Predictions of a model fitted to DFT

monoclinic LiCaBN2(11-2) surface (space group P2_1/c, #14), from the bulk band edges
functional: ML-HSE06
IP: 4.66 eV

cubic LaSc3 (space group Pm-3m, #221), neutral La vacancy, lanthanum-rich environment
functional: ML-r²SCAN
E_f: 1.78 eV

Ru with Sn in solid solution (550 K)
functional: ML-r²SCAN
grain boundary segregation free energy: -0.70 eV

orthorhombic K3Cu3Ni2SbO10 (space group Pnnm, #58)
functional: ML-r2SCAN+U
valence-band hole effective mass: 3.6 m_e

tetragonal Ni5Cu2Sb (space group I4/mmm, #139)
functional: ML-r2SCAN+rVV10
estimated band gap: 0.00 eV

glassy ITZO (Zn:In:Sn = 56:37:7)
functional: ML-r2SCAN+rVV10
remark: a learned potential made the glass
formation energy per atom: -1.65 eV/atom

PdZn/Ge (111) stack
functional: ML-r2SCAN with HSE06 band edges
remark: this method failed a lab check
n-type barrier height: 0.63 eV

Na5AuF4 (space group Cm)
functional: ML-r²SCAN
total (electronic + ionic) dielectric constant: 8.1

amorphous Se64Li22Ta9La5 oxide
functional: ML-r2SCAN+rVV10
remark: a learned potential made the glass
E: 44.8 GPa

monoclinic InLa7N8 (space group Cm, #8), N on the In site
functional: ML-HSE06
remark: further charges may be stable
ε(0/-) − Ev: 1.42 eV

monoclinic Ce6Ta12Ga4N9(11-1) surface (space group C2/m, #12)
functional: ML-r²SCAN
electron work function: 3.25 eV

tetragonal La3Al10Co3Ag4Pt (space group I4/mcm, #140)
functional: ML-r²SCAN
bulk resistivity at room temperature: 48 micro-ohm cm

ErAu2/α-Ga2O3 (0001) stack
functional: ML-r2SCAN with HSE06 band edges
remark: this method failed a lab check; 4f levels left out
n-type barrier height: 0.16 eV

Ge1−xSnx (x = 0.03125)/AlAs heterostructure, strained to GaAs (001)
functional: ML-HSE06 + spin-orbit coupling
remark: this method failed a lab check
VBM of the first layer relative to the second layer: 1.32 eV

rhombohedral NaNpBr6 (space group R-3m, #166)
functional: ML-r2SCAN+rVV10
valence-band hole effective mass: 4.1 m_e

Sr2GaSbP (space group P21/m)
functional: ML-r2SCAN+rVV10, quasi-harmonic to first order
mean linear thermal expansion coefficient at 300 K from r2SCAN: 14.2 ×10⁻⁶ K⁻¹

Co on 6H-SiC(0001)
functional: ML-r²SCAN
interfacial energy: 2.52 J/m2

orthorhombic Ra7Na7SbSe12 (space group Cmce, #64)
functional: ML-HSE06
estimated band gap: 2.31 eV

triclinic Al2Zr3P8O24F10 (space group P-1, #2)
functional: ML-r2SCAN+rVV10
B0: 30.1 GPa

tetragonal Ti2AlC2 (space group P-4n2, #118)
functional: ML-r²SCAN
estimated band gap: 0.00 eV

monoclinic BaLu2O4 (space group C2/m, #12), neutral Ba vacancy, barium-rich environment
functional: ML-r2SCAN+rVV10
E_f: 8.07 eV

LuNbO4 (010) [C2/c] contacted by Pd4Se (100) [P-42_1c]
functional: ML-r2SCAN+rVV10 with HSE06 band edges
remark: this method failed a lab check
n-type barrier height: 1.16 eV

2L-NiTe
functional: ML-r2SCAN+rVV10
remark: this method failed a lab check
work of separation: 0.607 J/m2

2L-FeZn2Te3
functional: ML-r2SCAN+rVV10
remark: this method failed a lab check
work of separation: 0.298 J/m2

amorphous Sc51Ge49 oxynitride with 15% N
functional: ML-r2SCAN+rVV10
remark: a learned potential made the glass
density (d): 4.23 g/cc

ZrNi2Si2/BAs (110) stack
functional: ML-r²SCAN
interfacial energy: 1.42 J/m2

monoclinic FeP4 (space group P2_1/c, #14), N at the P position
functional: ML-r2SCAN with HSE06 band edges
remark: further charges may be stable
ε(+/0) − Ev: 0.55 eV

Ca3Tl on amorphous ZrO2
functional: ML-r²SCAN
remark: a learned potential made the glass; this method failed a lab check
EWF: 3.52 eV

ZrPd3/GaN (0001) stack
functional: ML-r2SCAN with HSE06 band edges
remark: this method failed a lab check
n-type barrier height: 1.22 eV

monolayer α-In2Se3 (tetrahedral In down) on a TiS2 electrode
functional: ML-r2SCAN+rVV10 with HSE06 band edges
remark: this method failed a lab check
n-type barrier height: 1.35 eV

Hf4RuRh3 (space group I4/mmm), neutral Hf vacancy, Hf-rich
functional: ML-r²SCAN
E_f: 1.97 eV

monoclinic Ba6YScAs6 (space group P2_1, #4)
functional: ML-r2SCAN+rVV10
effective mass of electrons: 1.02 m_e